Machine-learning estimates, not calculations

[ML-predicted r²SCAN+rVV10] Pm-3m MgAu(111) on Pnnm CaCl2(110) (remark: this method failed a lab check: work of separation): ideal work of separation (W_sep) = 0.36 J m-2
[ML-predicted r²SCAN+rVV10] LiGa (110) (Fd-3m) covered by cobalt (110) (Fm-3m): ideal work of separation (W_sep) = 3.16 J m-2
[ML-predicted r²SCAN+rVV10] tantalum (110) on a tin monoxide (001) substrate (remark: this method failed a lab check: a work of adhesion's change between two substrates): separation work = 1.62 J m-2
[ML-predicted r²SCAN+rVV10] P63/mmc Cd(0001) on Fm-3m ThN(111): ideal work of separation (W_sep) = 2.05 J m-2
[ML-predicted r²SCAN+rVV10] indium nitride (0001)A (P63mc) covered by holmium (0001) (P63/mmc) (remark: this method failed a lab check: work of separation): ideal work of separation (W_sep) = 3.64 J m-2
[ML-predicted r²SCAN+rVV10] Im-3m Mo(100) on Immm Ti3B4(001): ideal work of separation (W_sep) = 6.46 J m-2
[ML-predicted r²SCAN+rVV10] P21/c Pd7Se2(001) on Pnma Ir2Si(100): ideal work of separation (W_sep) = 3.37 J m-2
[ML-predicted r²SCAN+rVV10] magnesium metagermanate (110) (C2/c) covered by sodium (100) (Im-3m) (remark: this method failed a lab check: work of separation): ideal work of separation (W_sep) = 0.67 J m-2